These calculated values have been blurred a little, so none is exact

| crystal | symmetry | case | theory | donor level (+/0) above E<sub>v</sub> [eV] |
|---|---|---|---|---|
| monoclinic hafnium oxide | P2<sub>1</sub>/c | W on the Hf site adjacent to H in an interstitial position | approximate hybrid DFT (HSE06) | 2.91 |